formula & space group & case & theory & solution energy E$_{sol}$ (elemental solute reference) [eV] \\
\hline
ruthenium & P6$_3$/mmc, hexagonal & Sb as a dilute alloying solute & ML-DFT (r2SCAN) & 1.01 \\
phosphorus & Cmce, orthorhombic & dilute B on a lattice site (B$_\text{P}$) & ML-r²SCAN+rVV10 & 0.88 \\